Rough figures, taken from calculations and perturbed at random

| Compound | System | Theory | Remark | -3/-4 level, VBM-referenced [eV] |
|---|---|---|---|---|
| ferroelectric orthorhombic HfO2 | V_O defect with a vacant Hf site as its nearest neighbour | approximate HSE06 | v_Hf–v_O(-4) may not be converged | 5.43 |